The following values are all machine-learning estimates of the named functional's results, rather than calculations or measurements. Some random noise has been added.

The ML-HSE06 functional places the attachment energy (one extra neutral interstitial joining a neutral cluster, positive if bound) for the Na interstitial trapped by the vacancy-centred AlV cluster in Si (Fd-3m) at 1.9 eV.
The ML-HSE06 value of the defect binding energy (pair and separate parts all uncharged, positive means bound) for SiGe, ordered as zinc blende (the real alloy is random) containing Hf substituting for Si and the Ge vacancy as nearest neighbours is about 2.8 eV.
Property: binding energy of the added interstitial; system: a single Pt interstitial added to a complex of one vacancy and two Bi on adjoining lattice sites in silicon (remark: all defects neutral); ML-HSE06 value: 2.5 eV.
Based on ML-HSE06, the interstitial detachment energy (cost of moving the added interstitial far from the cluster, all species neutral) for a single Mn interstitial bound to the SnV cluster in Ge (Fd-3m) is estimated at about 3.5 eV.
For the Hf_i defect trapped by the dopant-decorated vacancy C2V in germanium, the interstitial trapping energy (energy before capture minus energy after, neutral charge states throughout) expected from ML-HSE06 is 5.6 eV.
